Surrogate-model predictions for real and hypothetical materials (not first-principles results)

According to ML-r2SCAN+rVV10, Cu1 S1 Sc1 Sr1 Te2 (Cmcm, No. 63) has a highest Γ-point LO phonon wavenumber of 302 cm^-1.
According to ML-r2SCAN+rVV10, Mg4ZnS5 (R3m) has a highest Γ-point LO phonon wavenumber of 444 cm^-1.
According to ML-r2SCAN+U, CaMn2O4 (P21/c) has a highest Γ-point LO phonon wavenumber of 712 cm^-1.
At the ML-r2SCAN meta-GGA level, As2 Ba1 F22 Sn5 (Fmmm, No. 69) shows a highest Γ-point LO phonon wavenumber of 686 cm^-1.
According to ML-r2SCAN+rVV10, Ca4 P4 Si1 (P4$_{2}$/nmc, No. 137) has a highest Γ-point LO phonon wavenumber of 472 cm^-1.
According to ML-r2SCAN meta-GGA, Cu4NbSe4 (I-42m) has a highest Γ-point LO phonon wavenumber of 308 cm^-1.
According to ML-r2SCAN+U, Ac4 Gd2 O15 Zr3 (C2/c, No. 15) has a highest Γ-point LO phonon wavenumber of 701 cm^-1.
At the ML-r2SCAN meta-GGA level, Li2SeO2Cl (Cmc21) shows a highest Γ-point LO phonon wavenumber of 816 cm^-1.
At the ML-r2SCAN+rVV10 level, Hg1 O3 Ti1 (P-1, No. 2) shows a highest Γ-point LO phonon wavenumber of 883 cm^-1.
According to ML-r2SCAN meta-GGA, Co1 Ge1 O3 (R-3, No. 148) has a highest Γ-point LO phonon wavenumber of 716 cm^-1.
According to ML-r2SCAN meta-GGA, I1 Ni1 O6 Rb2 (C2/m, No. 12) has a highest Γ-point LO phonon wavenumber of 795 cm^-1.
At the ML-r2SCAN meta-GGA level, Cl1 N1 Zn2 (Pna2$_{1}$, No. 33) shows a highest Γ-point LO phonon wavenumber of 767 cm^-1.
According to ML-r2SCAN meta-GGA, Cd1 N2 Si1 (I-42d, No. 122) has a highest Γ-point LO phonon wavenumber of 965 cm^-1.
According to ML-r2SCAN meta-GGA, TlTiSiO6 (C2/c) has a highest Γ-point LO phonon wavenumber of 855 cm^-1.
At the ML-r2SCAN meta-GGA level, Ag2 S2 Se2 Si1 Zn1 (Fmm2, No. 42) shows a highest Γ-point LO phonon wavenumber of 498 cm^-1.
According to ML-r2SCAN+rVV10, As1 Li1 Mg1 (P4/nmm, No. 129) has a highest Γ-point LO phonon wavenumber of 397 cm^-1.